Fr9Cs3Sc8Br36 in P4322
functional: ML-r2SCAN+rVV10 and r2SCAN
hole–LO-phonon Fröhlich coupling α_h: 8.1

antimony(V) oxide in Cm
functional: ML-DFT-r2SCAN
hole–LO-phonon Fröhlich coupling α_h: 5.7

Tl2InBSe4 in I-4
functional: ML-DFT-r2SCAN
hole–LO-phonon Fröhlich coupling α_h: 1.94

Sr3MgTe4 in Cmmm
functional: ML-r2SCAN+rVV10 and r2SCAN
hole–LO-phonon Fröhlich coupling α_h: 1.91

CsSb2NO7 in P-1
functional: ML-DFT-r2SCAN
hole–LO-phonon Fröhlich coupling α_h: 10.4

BaZnSn2F8 in P-1
functional: ML-r2SCAN+rVV10 and r2SCAN
hole–LO-phonon Fröhlich coupling α_h: 8.6

Ba2Ge7O16 in R-3
functional: ML-DFT-r2SCAN
hole–LO-phonon Fröhlich coupling α_h: 6.9

ordered AcTe1.5S1.5As in Cc
functional: ML-r2SCAN+rVV10 and r2SCAN
hole–LO-phonon Fröhlich coupling α_h: 1.13

NaPd(BF4)F2 in P1
functional: ML-DFT-r2SCAN
hole–LO-phonon Fröhlich coupling α_h: 13.4

ordered MgZrAs0.5P1.5 in C2
functional: ML-r2SCAN+rVV10 and r2SCAN
hole–LO-phonon Fröhlich coupling α_h: 0.51

Cs2Sr3Y3Te3P5 in P1
functional: ML-r2SCAN+rVV10 and r2SCAN
hole–LO-phonon Fröhlich coupling α_h: 1.72

Cu2MnO4 in R32
functional: ML-DFT-r2SCAN
hole–LO-phonon Fröhlich coupling α_h: 0.94

cesium hexafluoroniobate in R-3
functional: ML-DFT-r2SCAN
hole–LO-phonon Fröhlich coupling α_h: 27.9

rubidium germanium bromide in R3m
functional: ML-r2SCAN+rVV10 and r2SCAN
hole–LO-phonon Fröhlich coupling α_h: 1.31

Sm(OH)2Br in P21/m
functional: ML-r2SCAN+rVV10 and r2SCAN
hole–LO-phonon Fröhlich coupling α_h: 3.9

lithium triniobate in Ibam
functional: ML-DFT-r2SCAN
hole–LO-phonon Fröhlich coupling α_h: 3.4

Ba3SrCa3CdP4O2 in I222
functional: ML-DFT-r2SCAN
hole–LO-phonon Fröhlich coupling α_h: 1.65

AcNpO4(OH)2 in Pnma
functional: ML-DFT-r2SCAN
hole–LO-phonon Fröhlich coupling α_h: 6.7

RaY3TiO5F5 in P-1
functional: ML-DFT-r2SCAN
hole–LO-phonon Fröhlich coupling α_h: 8.0

lithium zinc arsenide in P-6m2
functional: ML-r2SCAN+rVV10 and r2SCAN
hole–LO-phonon Fröhlich coupling α_h: 0.47

plutonium trioxide in C2/m
functional: ML-r2SCAN+rVV10 and r2SCAN
hole–LO-phonon Fröhlich coupling α_h: 2.36

KLa2AgS4 in Cmcm
functional: ML-r2SCAN+rVV10 and r2SCAN
hole–LO-phonon Fröhlich coupling α_h: 2.79

Cd2Ra2P2O in I4/mmm
functional: ML-r2SCAN+rVV10 and r2SCAN
hole–LO-phonon Fröhlich coupling α_h: 1.25

KC2O3N2H3 in P21/m
functional: ML-DFT-r2SCAN
hole–LO-phonon Fröhlich coupling α_h: 6.4

AgBeH3 in R-3m
functional: ML-DFT-r2SCAN
hole–LO-phonon Fröhlich coupling α_h: 1.33

Bi3SbS6 in R-3m
functional: ML-r2SCAN+rVV10 and r2SCAN
hole–LO-phonon Fröhlich coupling α_h: 1.42

ErSeF in P4/nmm
functional: ML-DFT-r2SCAN
hole–LO-phonon Fröhlich coupling α_h: 1.76

SrSeO3 in P21/m
functional: ML-DFT-r2SCAN
hole–LO-phonon Fröhlich coupling α_h: 5.9

SrCa5Sc4B2O15 in Pmn21
functional: ML-DFT-r2SCAN
hole–LO-phonon Fröhlich coupling α_h: 5.7

RaF2 in Fm-3m
functional: ML-DFT-r2SCAN
hole–LO-phonon Fröhlich coupling α_h: 13.0

Ba3SbP in Cmmm
functional: ML-DFT-r2SCAN
hole–LO-phonon Fröhlich coupling α_h: 1.42

C14H9F3N4O in Pm
functional: ML-DFT-r2SCAN
hole–LO-phonon Fröhlich coupling α_h: 4.6